Estimated by a model fitted to DFT

crystal, theory, remark, work of separation [J/m²]
Pmmn Cu3Sn(100) on Im-3m V(110), estimated r²SCAN+rVV10, -, 4
Zr₂Ni (110) on an InSe (0001) (P6̄m2) substrate, estimated r²SCAN+rVV10, this method failed a lab check: work of separation, 2.2